ML estimates for known or invented materials.

crystal	symmetry	system	theory	result
Li2PtBr6	No. 162	-	ML-r2SCAN+rVV10	electron band mass 2.54 m₀
Ag3Ge4	No. 71	(001) face	ML-r²SCAN	surface energy 0.55 J/m2